Properties predicted by machine learning (not simulated directly):

When LaCrW2O7 (001) (P-1) (from the bulk band edges) is calculated with ML-r²SCAN+U, the ionization potential is 3.9 eV.
When MgCu2Pb (331) (Fm-3m) is calculated with ML-DFT-r2SCAN, the surface energy is 0.6 J/m².
We ran ML-DFT-r2SCAN on ordered ScInTe1.5Se0.5 (R-3m) and found that its estimated Eg is 0.0 eV.
When C9H8F7NSi (P-1) is calculated with ML-r²SCAN+rVV10, the modulus of rigidity (G) is 7 GPa.
We ran ML-r²SCAN with HSE06's shift on Ge0.29Si0.16Te0.21Se0.34 glass (remark: a learned potential made the glass; this method failed a lab check) and found that its estimated Tauc gap energy ET is 1.0 eV.
When silicon boron oxynitride glass (B/(Si+B) = 0.18, N/(N+O) = 0.34) is calculated with ML-r²SCAN+rVV10 (remark: a learned potential made the glass), the density (d) is 2.4 g cm⁻³.
When a neutral zinc vacancy in NbRuZn (Pmma) (Zn-rich) is calculated with ML-DFT-r2SCAN, the defect formation energy is 1.7 eV.
When Ag(111)/CuAl2-type Ta2Si(112) is calculated with ML-r²SCAN+rVV10 (remark: this method failed a lab check), the W_sep is 2.6 J/m².
We ran an ML model of a dielectric-dependent hybrid+SOC on PbHfO3/Ba0.5Ca0.5HfO3 on SrHfO3(001) (remark: this method failed a lab check) and found that its valence-band edge of PbHfO3 above that of Ba0.5Ca0.5HfO3 is 1.2 eV.
We ran ML-r²SCAN with hybrid band edges on a-Hf0.7Ti0.3O1.71N0.19 on 4H-SiC (remark: a learned potential made the glass; this method failed a lab check) and found that its conduction-band edge of Hf0.7Ti0.3O1.71N0.19 above that of 4H-SiC is 0.0 eV.
We ran ML-DFT-r2SCAN on CaMg4O5 (10-116) (R-3m) and found that its surface energy is 1.2 J/m².
When Ce(PtO3)2 (P21/c) is calculated with ML-DFT-HSE06, the estimated Eg is 2.1 eV.
When ZrMgTe (P4/nmm) is calculated with ML-r²SCAN+rVV10, the ΔEf is -0.7 eV atom⁻¹.
We ran ML-DFT-r2SCAN on Si0.58Al0.39Sr0.03O1.775 glass (remark: a learned potential made the glass) and found that its ΔE_form is -3.0 eV atom⁻¹.
We ran ML-DFT-r2SCAN on SrYNbIn4Pt (Pm) and found that its bare plasma frequency ωpl is 2.9 eV.
When ScAl2CON (R-3m) is calculated with ML-DFT-r2SCAN, the ΔEf is -1.8 eV atom⁻¹.
When Ge0.16As0.38Se0.25S0.21 glass is calculated with ML-r²SCAN+rVV10 (remark: a learned potential made the glass), the per-atom formation energy is -0.1 eV atom⁻¹.
We ran ML-r²SCAN+U and HSE06 on CaVSi4O11 (Pna21) and found that its optical dielectric constant is 2.5.
We ran ML-DFT-r2SCAN on ZnSe(110) with a TaRu overlayer and found that its specific interfacial energy is 0.8 J/m².
When cubic ZrO2(111) on top of rhombohedral RbNdS2(10-11) is calculated with ML-r²SCAN+rVV10 with HSE06 band edges (remark: 4f levels left out), the valence-band edge of ZrO2 above that of RbNdS2 is -1.8 eV.
We ran ML-DFT-r2SCAN on Al2Cr7Sn14Ru8W (R3m) and found that its ΔEf is -0.1 eV atom⁻¹.
When NaSr3NbO6 (R-3c) is calculated with ML-DFT-HSE06, the optical dielectric constant is 3.6.
When a-Ho2O3 on GaN is calculated with ML-r²SCAN with hybrid band edges (remark: a learned potential made the glass; this method failed a lab check; 4f levels left out), the conduction-band edge of Ho2O3 above that of GaN is 1.2 eV.
When Cs2HgSiSe4 (Fddd) is calculated with ML-DFT-r2SCAN (remark: without LO-TO splitting), the top zone-centre optical mode is 430 cm⁻¹.